{"formula": "tetragonal ZrCu2Rb2S4", "sg": "No. 132", "case": "300 K", "xc": "ML-r2SCAN+rVV10", "isochoric heat capacity [MJ/(m³ K)]": 1.59}
{"formula": "rhombohedral HfMgN2", "sg": "No. 166", "xc": "ML-DFT (r2SCAN)", "widest phonon gap [cm-1]": 2}
{"formula": "monoclinic MgPbSrSiO6", "sg": "No. 7", "xc": "ML-r2SCAN+rVV10", "density [g/cm³]": 6.48}
{"formula": "triclinic Se2H6AuO2PS2", "sg": "No. 2", "xc": "ML-r2SCAN+rVV10", "hole density of states mass [m_e]": 2.20}
{"formula": "SrGa2P2", "sg": "P63/mmc", "xc": "ML-r2SCAN shifted to the HSE06 gap", "refractive index at long wavelengths": 3.21}
{"formula": "rhombohedral WMn3O6", "sg": "No. 148", "xc": "ML-hybrid DFT (HSE06)", "predicted band gap with spin-orbit coupling [eV]": 2.68}
{"formula": "tetragonal InPd4W5", "sg": "No. 123", "xc": "ML-DFT (r2SCAN)", "interband ε2 (1 eV)": 46.4}
{"formula": "tetragonal Sc4Zn3AgY2", "sg": "No. 115", "xc": "ML-DFT (r2SCAN)", "interband ε2 (1.5 eV)": 20.5}
{"formula": "H28PbC28S12O8", "sg": "C2", "xc": "ML-r2SCAN+rVV10 shifted to the HSE06 gap", "predicted onset above band gap [eV]": 0.048}
{"formula": "Ag2WO4", "sg": "P-1", "xc": "ML-DFT (r2SCAN)", "vibrational free energy (298 K) [meV/atom]": 8}
{"formula": "orthorhombic Sr2GeTe2S2", "sg": "No. 40", "xc": "ML-r2SCAN+rVV10", "vibrational free energy (298 K) [meV/atom]": -40}
{"formula": "Ti3Fe2Co2PdPt4", "sg": "Cm", "xc": "ML-DFT (r2SCAN)", "reflectance (633 nm) [%]": 59.1}